# Estimates from a network trained on simulations for materials that may not exist (not first-principles results)

ML-r2SCAN+U run on Ca3Ti4Ga(SO4)8(4 2 -3) slab (space group C2/m, No. 12) finished: surface energy = 0.55 J/m²
ML-DFT-r2SCAN run on Ga2Al3 (space group P-4c2), (102) surface finished: surface energy = 0.74 J/m²
ML-r2SCAN+D4 run on silicon diiodide(10-17) slab (space group R-3m, No. 166) finished: surface energy = 0.10 J/m²
ML-r2SCAN+rVV10 run on Ba2RhSi(11-20) slab (space group R3m, No. 160) finished: surface energy = 0.56 J/m²
ML-r2SCAN+D4 run on AgLa2F12(1 0 -1) slab (space group P-1, No. 2) finished: surface energy = 0.31 J/m²
ML-DFT-PBEsol run on CuGa(3 1 0) slab (space group I41/a, No. 88) finished: surface energy = 1.05 J/m²
ML-r2SCAN+rVV10 run on NaCaBr3(10-10) slab (space group P63/mmc, No. 194) finished: surface energy = 0.20 J/m²
ML-DFT-r2SCAN run on Hf4Tl2C3(0 0 1) slab (space group C2/m, No. 12) finished: surface energy = 0.61 J/m²
ML-DFT-r2SCAN run on KVO3 (space group P-1), (101) surface finished: surface energy = 0.26 J/m²
ML-DFT-r2SCAN run on Pt3Pd13(1 1 6) slab (space group P4/mmm, No. 123) finished: surface energy = 1.68 J/m²
ML-DFT-r2SCAN run on Sr4HfMo3O12 (space group P4/mmm), (112) surface finished: surface energy = 1.43 J/m²
ML-DFT-r2SCAN run on Sc2Cu2Bi (space group P4/mbm), (211) surface finished: surface energy = 1.06 J/m²